Estimates, from a fitted model

For each compound: ML-estimated heat conductivity [W/mK]; ML-estimated formation enthalpy [eV/atom]
Sr2AgScO4 (P4/mmm) = 2.63 -2.8
PdGe$_{6}$Cu$_{6}$ = 29.4 -0.11
ZnGa$_{2}$GeSe$_{6}$ = 1.61 -0.68
Al$_{3}$LaO$_{10}$Sr$_{4}$ = 1.48 -3.4
CaCr2S4 = 2.93 -1.3
Tl$_{9}$BiO$_{6}$ = 0.77 -0.71
BaIn$_{2}$SnSe$_{6}$ = 0.52 -0.9
Lu$_{3}$PO$_{7}$ = 2.37 -3.6